- monoclinic Ga2Al2SiO8 (C2/m): ML-r2SCAN (remark: without LO-TO splitting) top zone-centre optical mode 910 cm⁻¹
- monoclinic Na2AlSn(PSe4)3 (Cc): ML-PBE0 (remark: without LO-TO splitting) top zone-centre optical mode 492 cm⁻¹
- cubic Ra2LuAmO6 (I4132): ML-r2SCAN+U (remark: without LO-TO splitting) top zone-centre optical mode 672 cm⁻¹
- MnAlCdBPb2O8 (P-1): ML-r2SCAN+U+rVV10 (remark: without LO-TO splitting) top zone-centre optical mode 1150 cm⁻¹
- YbPdInGa (Pnma): ML-r2SCAN (remark: without LO-TO splitting) top zone-centre optical mode 191 cm⁻¹
- trigonal InGa5N6 (P3m1): ML-r2SCAN (remark: without LO-TO splitting) top zone-centre optical mode 700 cm⁻¹
- monoclinic Rb3Ca2USe6 (C2/m): ML-r2SCAN+rVV10 (remark: without LO-TO splitting) top zone-centre optical mode 223 cm⁻¹
- monoclinic RbAg(SO3)2 (C2/c): ML-r2SCAN (remark: without LO-TO splitting) top zone-centre optical mode 1271 cm⁻¹
- orthorhombic In2SiO5 (Pnma): ML-r2SCAN (remark: without LO-TO splitting) top zone-centre optical mode 1021 cm⁻¹
- Ca2P7Br (P213): ML-r2SCAN (remark: without LO-TO splitting) top zone-centre optical mode 467 cm⁻¹
- K5GeAs3 (Pnma): ML-r2SCANh (remark: without LO-TO splitting) top zone-centre optical mode 309 cm⁻¹
- monoclinic Y4Ta12O35Se (Cm): ML-r2SCAN+D4 (remark: without LO-TO splitting) top zone-centre optical mode 937 cm⁻¹